MnCoPtAl (#129) | ML-r2SCAN, quasi-harmonic to first order | mean linear thermal expansion at 300 K by r2SCAN: 9.8 10⁻⁶/K
TlScS2 (P63/mmc) | ML-r2SCAN+rVV10 | mean linear thermal expansion at 300 K: 14.3 ppm/K
MgPd<sub>9</sub>Ga<sub>2</sub> (#123) | ML-r2SCAN meta-GGA | mean linear thermal expansion at 300 K: 13.8 ppm/K
PdScAlTe<sub>5</sub> (#23) | ML-r2SCAN+rVV10, quasi-harmonic to first order | mean linear thermal expansion at 300 K by r2SCAN: 13.2 10⁻⁶/K
Tl<sub>3</sub>InNi<sub>3</sub>W (#39) | ML-r2SCAN meta-GGA | mean linear thermal expansion at 300 K: 18.3 ppm/K
Sn<sub>4</sub>BiSb<sub>2</sub> (#166) | ML-r2SCAN+rVV10, quasi-harmonic to first order | mean linear thermal expansion at 300 K by r2SCAN: 15.1 10⁻⁶/K
magnesium bismuthide (#148) | ML-r2SCAN meta-GGA | mean linear thermal expansion at 300 K: 16.4 ppm/K
Si<sub>3</sub>Ge<sub>2</sub>O<sub>10</sub> (#147) | ML-r2SCAN, quasi-harmonic to first order | mean linear thermal expansion at 300 K by r2SCAN: 3.8 10⁻⁶/K
HfMgScTi (P-6m2) | ML-r2SCAN meta-GGA | mean linear thermal expansion at 300 K: 10.1 ppm/K
Sr<sub>2</sub>Sc<sub>2</sub>Se<sub>5</sub> (#2) | ML-r2SCAN+rVV10 | mean linear thermal expansion at 300 K: 12.9 ppm/K
Y<sub>7</sub>Zr<sub>4</sub>Si<sub>4</sub>TcO<sub>28</sub> (#1) | ML-r2SCAN, quasi-harmonic to first order | mean linear thermal expansion at 300 K by r2SCAN: 6.7 10⁻⁶/K
K<sub>3</sub>AuIn<sub>2</sub>(SO<sub>4</sub>)<sub>6</sub> (#1) | ML-r2SCAN, quasi-harmonic to first order | mean linear thermal expansion at 300 K by r2SCAN: 17.6 10⁻⁶/K
Sc<sub>2</sub>CuO<sub>4</sub> (#139) | ML-r2SCAN meta-GGA | mean linear thermal expansion at 300 K: 10.7 ppm/K
Sc<sub>3</sub>Ti<sub>2</sub>In<sub>3</sub>Te (#147) | ML-r2SCAN meta-GGA | mean linear thermal expansion at 300 K: 11.8 ppm/K
KTi3N4 (P3m1) | ML-r2SCAN, quasi-harmonic to first order | mean linear thermal expansion at 300 K by r2SCAN: 10.1 10⁻⁶/K
Sr<sub>2</sub>Si<sub>8</sub>H<sub>3</sub>C<sub>6</sub> (#6) | ML-r2SCAN meta-GGA | mean linear thermal expansion at 300 K: 5.8 ppm/K